Estimates, from a fitted model

# ML-estimated enthalpy of formation from the elements [eV/atom]; ML-estimated coefficient of linear thermal expansion [10⁻⁶ K⁻¹]; ML-estimated modulus of rigidity [GPa]
CuV0.2As0.8O5.5H4: -1.18 13.6 22.2
O7TaLu3: -3.67 8.5 88
ScFe: -0.16 12.9 43.4
Pt3O2Br2: -0.30 13.0 22.3
Y0.24Zr0.76O1.91: -3.83 8.8 87
Ag3P: 0.03 20.0 25.1
Al2BSF7: -3.24 13.9 21.9
NaAgSe: -0.68 27.4 17.6